Surrogate-model predictions

Within surrogate r2SCAN+rVV10, the R$\bar{3}$c FeBO$_{3}$(10$\bar{1}$1)/Pnma PbBr$_{2}$(100) interface is found to have a work of separation per unit area of 0.65 J m-2.
scheelite-structured SrMoO$_{4}$(001) covered by Ga(010) was studied in surrogate r2SCAN+rVV10 (remark: this method failed a lab check: a work of adhesion's change between two substrates), where its interface separation energy equals 0.33 J m-2.
Within surrogate r2SCAN+rVV10, the Pca2$_{1}$ ZrO$_{2}$(210)/Pca2$_{1}$ HfO$_{2}$(210) interface is found to have a work of separation per unit area of 2.37 J m-2.
Pnnm CrB4(100) on F-43m InP(110) was studied in surrogate r2SCAN+rVV10 (remark: this method failed a lab check: work of separation), where its work of separation per unit area equals 2.43 J m-2.
P63/mmc Nb2GaC(0001) on Fm-3m HgPo(110) was studied in surrogate r2SCAN+rVV10, where its work of separation per unit area equals 2.95 J m-2.
the Pnma Fe$_{3}$C(110)/Im$\bar{3}$m Li(110) interface was studied in surrogate r2SCAN+rVV10, where its work of separation per unit area equals 1.94 J m-2.
the Pnma Cr$_{3}$C(011)/Pna2$_{1}$ ZnGeN$_{2}$(010) interface was studied in surrogate r2SCAN+rVV10 (remark: this method failed a lab check: work of separation), where its work of separation per unit area equals 3.65 J m-2.
the P4$_{2}$/mnm IrO$_{2}$(101)/Fm$\bar{3}$m Pb(110) interface was studied in surrogate r2SCAN+rVV10, where its work of separation per unit area equals 1.84 J m-2.
Within surrogate r2SCAN+rVV10, the Fm$\bar{3}$m Al(100)/F$\bar{4}$3m InAs(100) interface (remark: this method failed a lab check: work of separation) is found to have a work of separation per unit area of 1.5 J m-2.
the Pbcn Mo$_{2}$C(101)/Pm$\bar{3}$n Cr$_{3}$Si(110) interface was studied in surrogate r2SCAN+rVV10, where its work of separation per unit area equals 5.59 J m-2.
the P6/mmm ZrB$_{2}$(11$\bar{2}$0)/R$\bar{3}$m Bi$_{2}$Se$_{3}$(0001) interface was studied in surrogate r2SCAN+rVV10 (remark: this method failed a lab check: work of separation), where its work of separation per unit area equals 1.51 J m-2.
the R$\bar{3}$m NaYS$_{2}$(10$\bar{1}$4)/F$\bar{4}$3m InP(110) interface was studied in surrogate r2SCAN+rVV10, where its work of separation per unit area equals 0.65 J m-2.
the I4/mcm Co$_{2}$B(110)/I4$_{1}$/amd Mo$_{2}$N(101) interface was studied in surrogate r2SCAN+rVV10, where its work of separation per unit area equals 5.19 J m-2.
the Pnma Ni$_{2}$Si(001)/P6$_{3}$/mmc MnSb(10$\bar{1}$0) interface was studied in surrogate r2SCAN+rVV10, where its work of separation per unit area equals 2.3 J m-2.
the P6$_{3}$/mmc MoTe$_{2}$(0001)/R$\bar{3}$m KLaTe$_{2}$(0001) interface was studied in surrogate r2SCAN+rVV10, where its work of separation per unit area equals 0.22 J m-2.
the Pcca BiGaO$_{3}$(100)/P2$_{1}$ HfZrO$_{4}$(001) [ferroelectric hafnia (100)] interface was studied in surrogate r2SCAN+rVV10, where its work of separation per unit area equals 1.85 J m-2.
the Pm$\bar{3}$m BaMoO$_{3}$(111)/R3m NiS(11$\bar{2}$0) interface was studied in surrogate r2SCAN+rVV10, where its work of separation per unit area equals 2.58 J m-2.
the Pm$\bar{3}$m BaZrO$_{3}$(100)/P4$_{2}$/mnm SnO$_{2}$(110) interface was studied in surrogate r2SCAN+rVV10, where its work of separation per unit area equals 1.55 J m-2.
Within surrogate r2SCAN+rVV10, I41/amd YSi2(103) on P6/mmm ThNi2(10-10) is found to have a work of separation per unit area of 4.09 J m-2.
the P4$_{1}$2$_{1}$2 SiO$_{2}$(101)/I4/mmm Ba$_{2}$ZrO$_{4}$(001) interface was studied in surrogate r2SCAN+rVV10, where its work of separation per unit area equals 2.51 J m-2.
Within surrogate r2SCAN+rVV10, Fm-3m HfB12(111) on R-3c InF3(0001) (remark: this method failed a lab check: work of separation) is found to have a work of separation per unit area of 1.38 J m-2.
P6/mmm TaB2(0001) on F-43m BP(111)A was studied in surrogate r2SCAN+rVV10 (remark: this method failed a lab check: work of separation), where its work of separation per unit area equals 4.58 J m-2.
Cmcm SrSn(010) on I4/m Ti5Se4(110) was studied in surrogate r2SCAN+rVV10, where its work of separation per unit area equals 0.77 J m-2.
the P6$_{3}$mc CdS(10$\bar{1}$0)/R$\bar{3}$m KHoS$_{2}$(0001) interface was studied in surrogate r2SCAN+rVV10, where its work of separation per unit area equals 0.4 J m-2.
Within surrogate r2SCAN+rVV10, the I4/m Ti$_{4}$O$_{5}$(100)/Fm$\bar{3}$m K$_{2}$S(111) interface (remark: this method failed a lab check: work of separation) is found to have a work of separation per unit area of 0.54 J m-2.
Within surrogate r2SCAN+rVV10, the P6$_{3}$/m LaBr$_{3}$(10$\bar{1}$0)/R$\bar{3}$m CsICl$_{2}$(12$\bar{3}$2) interface is found to have a work of separation per unit area of 0.2 J m-2.
Fm-3m YP(100) on P-6m2 MoC(10-10) was studied in surrogate r2SCAN+rVV10, where its work of separation per unit area equals 2.02 J m-2.
Co2Si-structured Ni$_{2}$Si(210) covered by Cu(001) was studied in surrogate r2SCAN+rVV10 (remark: this method has passed no lab check, and failed one on pairs that react), where its interface separation energy equals 3.36 J m-2.
C(0001) (graphite type) covered by K(110) was studied in surrogate r2SCAN+rVV10 (remark: this method failed its lab check), where its interface separation energy equals 0.49 J m-2.
the Pm$\bar{3}$m LaPb$_{3}$(110)/Fd$\bar{3}$m Ti$_{2}$C(110) interface was studied in surrogate r2SCAN+rVV10, where its work of separation per unit area equals 2.72 J m-2.
Within surrogate r2SCAN+rVV10, the Cmcm Sr$_{2}$Ta$_{2}$O$_{7}$(010)/Pnma LaLuO$_{3}$(001) interface is found to have a work of separation per unit area of 1.39 J m-2.
the Fm$\bar{3}$m Pd(100)/R$\bar{3}$m KDyS$_{2}$(10$\bar{1}$4) interface was studied in surrogate r2SCAN+rVV10 (remark: this method failed a lab check: work of separation), where its work of separation per unit area equals 1.66 J m-2.